# A fitted model's guesses for real and hypothetical materials

When the V_Mg defect in orthorhombic Mg2BaAs2 in Pnma is calculated with ML-r²SCAN with HSE06 band edges (remark: further charges may be stable), the acceptor level (0/-) below Ec is 1.33 eV.
We ran ML-hybrid DFT (HSE06) on the Zn_Sr defect in orthorhombic Sr7GeN6 in Pbcn (remark: further charges may be stable) and found that its acceptor level (0/-) below Ec is 0.01 eV.
We ran ML-hybrid DFT (HSE06) on the Cl_Se defect in orthorhombic GeSe2 in Fdd2 (remark: further charges may be stable) and found that its acceptor level (0/-) below Ec is 0.95 eV.
We ran ML-hybrid DFT (HSE06) on the Ag_S defect in tetragonal BaSeS4 in I41/a (remark: further charges may be stable) and found that its acceptor level (0/-) below Ec is 1.19 eV.
When the Sb_Te defect in monoclinic Ga2InTe3 in C2/m is calculated with ML-hybrid DFT (HSE06) (remark: further charges may be stable), the acceptor level (0/-) below Ec is 1.49 eV.
When the Mg_Cd defect in tetragonal CdGeP2 in I-42d is calculated with ML-DD-RSH-CAM (remark: further charges may be stable), the acceptor level (0/-) below Ec is 0.01 eV.
We ran ML-hybrid DFT (HSE06) on the Y_La defect in monoclinic InYLa2O6 in Pm (remark: further charges may be stable) and found that its acceptor level (0/-) below Ec is 0.46 eV.
We ran ML-r²SCAN with HSE06 band edges on the V_O defect in cubic Ru2ZnO4 in Fd-3m (remark: further charges may be stable) and found that its acceptor level (0/-) below Ec is 0.43 eV.
When the N_Se defect in ullmannite-type IrBiSe is calculated with ML-r²SCAN with HSE06 band edges (remark: further charges may be stable), the acceptor level (0/-) below Ec is 0.51 eV.
We ran ML-hybrid DFT (HSE06) on the C_O defect in NASICON-type RbSn2P3O12 (remark: further charges may be stable) and found that its acceptor level (0/-) below Ec is 1.66 eV.
We ran ML-r²SCAN+rVV10 with HSE06 band edges on the Se_i defect in tetragonal ZnMgSe2 in I-42d (remark: further charges may be stable) and found that its acceptor level (0/-) below Ec is 0.56 eV.
We ran ML-DD-RSH-CAM on Mg on In's site in AgInS2 in Pna21 (remark: further charges may be stable) and found that its acceptor level (0/-) below Ec is 1.64 eV.
We ran ML-DD-RSH-CAM on the Li_Hg defect in tetragonal GaHg2LiS4 in I-4 (remark: further charges may be stable) and found that its acceptor level (0/-) below Ec is 1.94 eV.
When vanadium at the Bi position in rhombohedral Bi2Se3 in R-3m is calculated with ML-r²SCAN+rVV10 with HSE06 band edges (remark: further charges may be stable), the acceptor level (0/-) below Ec is 0.26 eV.
We ran ML-r²SCAN+rVV10 with HSE06 band edges on interstitial Au in SrAu2Te2 in I41/amd (remark: further charges may be stable) and found that its acceptor level (0/-) below Ec is 0.38 eV.
We ran ML-hybrid DFT (HSE06) on the I_Te defect in monoclinic Al2Te5 in C2/m (remark: further charges may be stable) and found that its acceptor level (0/-) below Ec is 0.29 eV.
When Ta vacancy in TaCa2GaS4 in I-42m is calculated with ML-hybrid DFT (HSE06) (remark: further charges may be stable), the acceptor level (0/-) below Ec is 0.87 eV.
When the V_N defect in cubic Pu2CeN4 in Fd-3m is calculated with ML-r²SCAN with HSE06 band edges (remark: further charges may be stable), the acceptor level (0/-) below Ec is 0.02 eV.
We ran ML-hybrid DFT (HSE06) on the S_I defect in orthorhombic Nb2Se2IBr in Imm2 (remark: further charges may be stable) and found that its acceptor level (0/-) below Ec is 0.36 eV.
When the Si_P defect in tetragonal SnBe2GeP4 in I-4 is calculated with ML-hybrid DFT (HSE06) (remark: further charges may be stable), the acceptor level (0/-) below Ec is 1.14 eV.
We ran ML-DD-RSH-CAM on the C_P defect in monoclinic Al2CaBa2P4 in C2/m (remark: further charges may be stable) and found that its acceptor level (0/-) below Ec is 0.93 eV.
When the Mo_Sb defect in orthorhombic SbO5As in P212121 is calculated with ML-hybrid DFT (HSE06) (remark: further charges may be stable), the acceptor level (0/-) below Ec is 0.09 eV.
We ran ML-hybrid DFT (HSE06) on the C_O defect in rhombohedral In2O3 in R-3c (remark: further charges may be stable) and found that its acceptor level (0/-) below Ec is 0.14 eV.
We ran ML-hybrid DFT (HSE06) on the W_Ta defect in monoclinic TaScO4 in P2/c (remark: further charges may be stable) and found that its acceptor level (0/-) below Ec is 1.11 eV.
We ran ML-hybrid DFT (HSE06) on the N_i defect in tetragonal MgSiN2 in I-42d (remark: further charges may be stable) and found that its acceptor level (0/-) below Ec is 2.00 eV.
We ran ML-r²SCAN with HSE06 band edges on Pb on Bi's site in Bi6SO12 in R-3 (remark: further charges may be stable) and found that its acceptor level (0/-) below Ec is 2.37 eV.
We ran ML-hybrid DFT (HSE06) on Au on Al's site in InAl2P3 in Cc (remark: further charges may be stable) and found that its acceptor level (0/-) below Ec is 1.48 eV.
We ran ML-DD-RSH-CAM on the Li_Mg defect in cubic Mg2Ge in Fm-3m (remark: further charges may be stable) and found that its acceptor level (0/-) below Ec is 0.50 eV.
When Si on Mo's site in MoSe2 in P63/mmc is calculated with ML-r²SCAN+rVV10 with HSE06 band edges (remark: further charges may be stable), the acceptor level (0/-) below Ec is 0.81 eV.
When the V_H defect in tetragonal Tl8SiMo7H8O32 in I41/amd is calculated with ML-hybrid DFT (HSE06) (remark: further charges may be stable), the acceptor level (0/-) below Ec is 2.95 eV.
When the Li_Cd defect in monoclinic Sn3CdZn2Sb6 in Cm is calculated with ML-r²SCAN+rVV10 with HSE06 band edges (remark: further charges may be stable), the acceptor level (0/-) below Ec is 0.29 eV.
When the Fe_Sn defect in tetragonal SnMgN2 in I-42d is calculated with ML-r²SCAN with HSE06 band edges (remark: further charges may be stable), the acceptor level (0/-) below Ec is 0.74 eV.